Surrogate-model predictions

Q: What does ML-estimated HSE06 give for substitutional sulfur on the nitrogen sublattice paired with a S_O substitution in orthorhombic Si2N2O (remark: shallow levels aren't counted)?
A: The ε(+2/+1) above the valence band maximum is 0.3 eV.

Task: estimate the ML-HSE06 result for a complex of I substituting for N and Si substituting for Ga in wurtzite GaN (remark: shallow levels aren't counted).
Answer: E_C − ε(+3/+1) 0.98 eV

Task: estimate the ML-estimated r2SCAN result for Bi(i), q = +5 in TiO2 (rutile).
Answer: diffusion barrier 1.75 eV

Q: What does ML-predicted r2SCAN give for Re in interstitial configuration carrying total charge -1 in 4H-SiC?
A: The long-range migration barrier is 1.89 eV.

Task: estimate the surrogate HSE06 result for a single Hf vacancy next to La substituting for Hf in monoclinic HfO2.
Answer: binding energy when E_F lies at mid-gap -0.21 eV

Task: estimate the ML-predicted HSE06 result for a Cu atom at an interstitial site next to interstitial Ni in zinc-blende BAs.
Answer: binding energy evaluated at mid-gap 0.23 eV

Task: estimate the ML-estimated HSE06 result for an extra Cr atom between lattice sites and the Na_i defect side by side in Si-I.
Answer: binding energy for Cr_i(0) + Na_i(+1) → Cr_i–Na_i(+1) 0.3 eV

Task: estimate the surrogate HSE06 result for Pd substituting for C next to the Sn-on-C substitution in C [Fd-3m] (remark: shallow levels aren't counted).
Answer: +1/0 charge-state transition energy above the VBM 1.46 eV